Output of a DFT surrogate

When In2S6Ta3 (P6_3/mcm) is calculated with ML-r2SCAN+rVV10, the R(633 nm) is 34.3 %. We ran ML-r2SCAN+rVV10 on As3Ba2Ca4O2 (I4/mmm) and found that its R(633 nm) is 14.1 %. We ran ML-r²SCAN on Co2Fe3Pa2Ti5 (Cmcm) and found that its R(633 nm) is 59.0 %. We ran ML-r²SCAN on MnMo2Nb3S9 (P6_322) and found that its R(633 nm) is 37.0 %. We ran ML-r²SCAN on As2Hf6Os (P-62m) and found that its R(633 nm) is 56.3 %. We ran ML-r²SCAN on Ir6Sc5Si (Immm) and found that its R(633 nm) is 55.2 %. When InZn2Te3 (P-3m1) is calculated with ML-r²SCAN, the R(633 nm) is 36.7 %. We ran ML-r²SCAN on BaAu5Ge2 (Immm) and found that its R(633 nm) is 54.1 %.